This document contains no calculations or measurements, only machine-learned estimates of what each named method would give. Some random noise has been added.

Surrogate r²SCAN puts the work of separation for Os (0001) bonded to PtCoO2 (01-12) (delafossite type) with manganese at 10.1 atoms per nm² in between (remark: not checked against measurements) at about 3.5 J/m^2.
The surrogate r²SCAN value of the impurity-modified work of separation for the interface between Sb (0001) and AlN (11-20) (wurtzite type) containing nitrogen at 8.4 atoms per nm² (remark: not checked against measurements) is about 0.13 J/m^2.
For a layer of Na (110) on a substrate of TaB (111) (CrB type) with 2.5e14 sulfur atoms per square centimetre sandwiched between them (remark: not checked against measurements), the relaxed work of separation expected from surrogate r²SCAN is about 1.3 J/m^2.
The surrogate r²SCAN prediction for the film-substrate work of separation (including relaxation, with the impurity remaining on the surface where it is more stable) of LaInO3 (100) (orthorhombic perovskite type) covered first with 8.5 boron atoms per square nanometre and then with V (110) (remark: not checked against measurements) is 2.3 J/m^2.
The surrogate r²SCAN separation energy per unit area (after relaxation, impurity kept on the side that minimizes the energy) for an overlayer of W (110) on ZrO2 (110) (polar orthorhombic hafnia structure) with 9.4e14 carbon atoms per square centimetre at the buried interface (remark: not checked against measurements) is 0.6 J/m^2.
Surrogate r²SCAN predicts the work of separation after relaxation for the NiAl (110)-on-HfN (001) (rock salt type) interface carrying 7.6 atoms/nm² of chlorine (remark: not checked against measurements) to be 0.1 J/m^2.
Note on the W (110)/B-terminated Mo2B (001) (CuAl2 type) interface with chlorine at 13.1 atoms per nm² (remark: this method has passed no lab check, and failed one on pairs that react): relaxed separation work (lower of the values for leaving the impurity on the film or on the substrate) with surrogate r²SCAN+rVV10 is 1.34 J/m^2.
Result for the Cu (111)/NiGe (111) (MnP type) junction incorporating a sheet density of 8.6e14 chlorine atoms per cm² (remark: this method has passed no lab check, and failed one on pairs that react), surrogate r²SCAN+rVV10 level, separation energy per unit area (after relaxation, impurity kept on the side that minimizes the energy): about 0.6 J/m^2.
Method: surrogate r²SCAN+rVV10; property: work of adhesion (energy per area to part the interface into relaxed surfaces, leaving the impurity where the energy is lower); structure: the Be (0001)/Nb-terminated NbB2 (0001) (aluminium diboride type) junction incorporating 0.38 ML of sulfur (remark: this method has passed no lab check, and failed one on pairs that react); value: about 0.8 J/m^2.
The entry for the Os (0001)/TiSi2 (010) (C54 structure) interface after the addition of 6.2e14 nitrogen atoms per square centimetre (remark: this method has passed no lab check, and failed one on pairs that react) records the surrogate r²SCAN+rVV10 interfacial work of separation as 3.0 J/m^2.
For the Sn (100)/YF3 (010) (β-YF3 type) junction incorporating chlorine at 0.92 monolayer coverage (remark: this method failed a lab check: a work of adhesion's change between two substrates), we find the surrogate r²SCAN+rVV10 work of separation to be about 0.3 J/m^2.
For a film of Mo (110) on CaO (110) (rock salt type) with fluorine at a coverage of 0.89 ML at the interface (remark: this method failed a lab check: a work of adhesion's change between two substrates), we find the surrogate r²SCAN+rVV10 relaxed separation work (lower of the values for leaving the impurity on the film or on the substrate) to be 1.7 J/m^2.
When Nb (110) bonded to B-terminated Ta2B (001) (CuAl2 type) with a sheet density of 1.0e15 boron atoms per cm² in between (remark: this method has passed no lab check, and failed one on pairs that react) is treated with surrogate r²SCAN+rVV10, the relaxed interfacial work of separation is 5.1 J/m^2.
Here the relaxed separation energy per unit area for the Pt (001)-on-NaTaO3 (120) (orthorhombic perovskite type) interface carrying carbon at 0.95 monolayer coverage (remark: this method failed a lab check: a work of adhesion's change between two substrates) is given by surrogate r²SCAN+rVV10 as 0.89 J/m^2.
Note that the surrogate r²SCAN+rVV10 relaxed work of separation (cost per unit area of detaching the film, with the impurity on the more favourable face) for the interface between Ag (111) and Sr-terminated SrHfO3 (010) (orthorhombic perovskite type) containing 1.2e15 fluorine atoms per square centimetre (remark: this method failed a lab check: a work of adhesion's change between two substrates) is 1.60 J/m^2.
